Estimated by a model fitted to DFT

Within estimated r2SCAN+rVV10, the TaTe₂(20-1) [C2/m]/NaF(100) [Fm-3m] interface (remark: this method failed a lab check: work of separation) is found to have a work of separation of 0.25 J/m².
P63/m Nb3Te4(10-10) on F-43m BeSe(110) was studied in estimated r2SCAN+rVV10 (remark: this method failed a lab check: work of separation), where its work of separation equals 1.01 J/m².
Within estimated r2SCAN+rVV10, Cmcm TiSi2(010) on R32 Ni3Se2(01-12) is found to have a work of separation of 2.3 J/m².
Within estimated r2SCAN+rVV10, the NiAl(110) [Pm-3m]/Ba₃MgNb₂O₉(11-20) [P-3m1] interface (remark: this method failed a lab check: work of separation) is found to have a work of separation of 1.38 J/m².
the Mo(111) [Im-3m]/TaC(100) [Fm-3m] interface was studied in estimated r2SCAN+rVV10, where its work of separation equals 3.1 J/m².
the TiTc(111) [Pm-3m]/Ti₅Si₃(0001) [P6₃/mcm] interface was studied in estimated r2SCAN+rVV10, where its work of separation equals 5.43 J/m².
Within estimated r2SCAN+rVV10, Pm-3m KMgH3(110) on Cmc21 HfGeTe4(010) is found to have a work of separation of 0.48 J/m².
Within estimated r2SCAN+rVV10, a CuAu(101)/HfN(110) stack (remark: this method has passed no lab check, and failed one on pairs that react) is found to have a work of separation of 3.03 J/m².
Within estimated r2SCAN+rVV10, the Pd₃Sn(111) [Pm-3m]/BaS₃(001) [P-42₁m] interface (remark: this method failed a lab check: work of separation) is found to have a work of separation of 1.2 J/m².
the TiRu(100) [Pm-3m]/6H SiC(10-10) interface was studied in estimated r2SCAN+rVV10 (remark: this method failed a lab check: work of separation), where its work of separation equals 5.2 J/m².
the MnPt(101) [P4/mmm]/RbNdSe₂(10-14) [R-3m] interface was studied in estimated r2SCAN+rVV10 (remark: this method failed a lab check: work of separation), where its work of separation equals 1.11 J/m².
Fm-3m Cu(111) on I4/mmm In(110) was studied in estimated r2SCAN+rVV10, where its work of separation equals 2.01 J/m².
Fd-3m LaNi2(110) on I4/mmm Ba2ZrS4(001) was studied in estimated r2SCAN+rVV10 (remark: this method failed a lab check: work of separation), where its work of separation equals 1.21 J/m².
a Cu(001)/Na₂O(110) stack was studied in estimated r2SCAN+rVV10 (remark: this method failed a lab check: a work of adhesion's change between two substrates), where its work of separation equals 1.1 J/m².
Within estimated r2SCAN+rVV10, the Ir(111) [Fm-3m]/KLaO₂(0001) [R-3m] interface (remark: this method failed a lab check: work of separation) is found to have a work of separation of 0.67 J/m².
the SrMg(100) [Pm-3m]/PbZrO₃(001) [Pbam] interface was studied in estimated r2SCAN+rVV10 (remark: this method failed a lab check: work of separation), where its work of separation equals 2.05 J/m².
Within estimated r2SCAN+rVV10, Fm-3m RbF(100) on Fm-3m CdF2(111) is found to have a work of separation of 0.27 J/m².
Within estimated r2SCAN+rVV10, the Nb(110) [Im-3m]/MnAs(10-10) [P6₃/mmc] interface is found to have a work of separation of 2.85 J/m².
Within estimated r2SCAN+rVV10, Pm-3m HoTl(110) on F-43m BN(110) (remark: this method failed a lab check: work of separation) is found to have a work of separation of 1.61 J/m².
a CuPd(110)/Ta₂Si(112) stack was studied in estimated r2SCAN+rVV10 (remark: this method has passed no lab check, and failed one on pairs that react), where its work of separation equals 4.01 J/m².
Within estimated r2SCAN+rVV10, the FeB(110) [Pnma]/RbLaS₂(10-14) [R-3m] interface (remark: this method failed a lab check: work of separation) is found to have a work of separation of 0.6 J/m².
Within estimated r2SCAN+rVV10, the Pd₄S(001) [P-42₁c]/Li₃P(0001) [P6₃/mmc] interface (remark: this method failed a lab check: work of separation) is found to have a work of separation of 2.11 J/m².
Within estimated r2SCAN+rVV10, the PdTe₂(0001) [P-3m1]/Tl(10-11) [P6₃/mmc] interface is found to have a work of separation of 0.87 J/m².
a Cu(001)/K-terminated KMgF₃(001) stack was studied in estimated r2SCAN+rVV10 (remark: this method failed a lab check: a work of adhesion's change between two substrates), where its work of separation equals 0.3 J/m².
the TaNi₂(112) [I4/mmm]/TbAs(100) [Fm-3m] interface was studied in estimated r2SCAN+rVV10, where its work of separation equals 2.56 J/m².
the AuZn(100) [Pm-3m]/Ar(111) [Fm-3m] interface was studied in estimated r2SCAN+rVV10 (remark: this method failed a lab check: work of separation), where its work of separation equals 0.22 J/m².
Within estimated r2SCAN+rVV10, a Hf(0001)/Mg-terminated MgB₂(0001) stack (remark: this method has passed no lab check, and failed one on pairs that react) is found to have a work of separation of 2.7 J/m².
the SrHg(110) [Pm-3m]/Y₃Ge₄(001) [Cmcm] interface was studied in estimated r2SCAN+rVV10, where its work of separation equals 1.53 J/m².
Within estimated r2SCAN+rVV10, the CuAu₃(110) [Pm-3m]/Co₂MnGa(110) [Fm-3m] interface is found to have a work of separation of 3.22 J/m².
the Bi₂Ir₂O₇(100) [Fd-3m]/Ni₃Ge(100) [Pm-3m] interface was studied in estimated r2SCAN+rVV10, where its work of separation equals 2.56 J/m².
P-3m1 Ti2O(01-11) on I-42d CdSiAs2(110) was studied in estimated r2SCAN+rVV10 (remark: this method failed a lab check: work of separation), where its work of separation equals 1.94 J/m².
Within estimated r2SCAN+rVV10, the NdPt₂(110) [Fd-3m]/Ca₃AsN(100) [Pnma] interface (remark: this method failed a lab check: work of separation) is found to have a work of separation of 1.77 J/m².